Compound  Symmetry  System  Method  Remark  Result
AgInTeS  Cc  Si atom occupying an Ag lattice site, in the growth that favours it most  ML-r2SCAN+rVV10 with HSE06 band edges  further charges may be stable  formation energy with the Fermi level at midgap 1.80 eV
Al9Zn11As3Se10S9  R32  at 300 K  ML-r2SCAN+rVV10  -  isotope-pure lattice thermal conductivity (LTC) 8.4 W/mK